Properties predicted by machine learning (not calculations):

[ML-r²SCAN] Pd8Sn2Se (C2/m, monoclinic), neutral Sn monovacancy (V_Sn), under tin-rich conditions: defect formation enthalpy ΔH_f = 2.47 eV